ML-r2SCAN+rVV10 predicts that bilayer BiCl3 (remark: this method failed a lab check) has an ideal work of separation of 0.192 J/m^2.

ML-r2SCAN+rVV10 gives the ZrCl2 homobilayer (remark: this method failed a lab check) an ideal work of separation of 0.251 J/m^2.